ML-r2SCAN+rVV10 gives monolayer α-In2Se3 (octahedral In down)/Cu(100) an unrelaxed W_sep of 1.6 J/m^2.
ML-HSE06 gives a Mg-site vacancy (VMg) in MgTiN2 (space group I-42d) (remark: further charges may be stable) an acceptor level (0/−1) above Ev of 1.0 eV.
ML-DD-RSH-CAM gives Na on the Bi site (NaBi) in Na3LaBi2S6 (space group C2/m) (remark: further charges may be stable) a donor level (+1/0) above Ev of 0.5 eV.
ML-r2SCAN gives a (0001)-oriented AlCr3Te6 surface (space group P-31m) a surface energy per unit area of 0.3 J/m^2.
ML-r2SCAN+rVV10 gives a (001)-oriented Zr6Cu4Ge5O24 surface (space group P42/mnm) a surface energy per unit area of 1.3 J/m^2.
ML-r2SCAN+rVV10 gives a film of Cd(0001) on HfC(110) (remark: this method failed a lab check) a work of interfacial separation per unit area of 2.5 J/m^2.
ML-HSE06 gives a Te substitutional on As (TeAs) in CsAsSe2 (space group Pbca) (remark: further charges may be stable) a donor level (+1/0) above Ev of 0.8 eV.
ML-r2SCAN gives Cs6Rb6Sn6B2O15 (space group Pnma) an electron effective mass m* of 1.8 m0.
ML-r2SCAN+rVV10 gives amorphous P10As6Se84 (remark: a learned potential made the glass) a density of 4.1 g cm⁻³.
ML-r2SCAN+rVV10 with HSE06 band edges gives PbSe(111) deposited on Y2MoO6(100) a band offset VBM(PbSe) − VBM(Y2MoO6) of 2.6 eV.
ML-r2SCAN+D3 gives a-Ge34Si6Te60 (remark: a learned potential made the glass) an estimated Eg (without band tails) of 1.0 eV.
ML-r2SCAN gives Hf2W4Co6Al (space group R-3m) an estimated band gap Eg of 0.0 eV.